Estimates, from a fitted model

Columns: ML-estimated total thermal conductivity [W/(cm K)]; ML-estimated Debye temperature Θ_D [kelvins]; ML-estimated modulus of rigidity [GPa]; ML-estimated formation enthalpy [eV/atom]
Ti0.85Si0.15O2: 0.0354 650 71 -3.24
NdAlS3 (Pnma, #62): 0.0152 360 42 -1.88
CuBiSBr2: 0.0073 170 15 -0.55
Sb4Se4S: 0.0072 180 16 -0.26
AuVTe2: 0.0137 160 22 -0.31
Cu3NbS3.1Se0.9: 0.0299 280 27 -0.69
CuSb6Se8I4: 0.0071 160 12 -0.26
Li0.08Na0.92Cl: 0.0350 320 14 -2.13
RbSb5S8: 0.0090 190 14 -0.44
Sr4GdB3S10: 0.0089 280 21 -1.65
NdPS2O (P4/nmm, #129): 0.0190 280 28 -1.95
Si3Ni (Im-3, #204): 0.276 540 67 -0.20
Rb2HfI6: 0.00497 110 6.3 -1.41
CeInSbS2: 0.0305 220 27 -1.34
Cs0.4Na0.6Cl (Fm-3m, #225): 0.0117 210 11 -2.20
Hf3S4Cl: 0.064 270 40 -1.80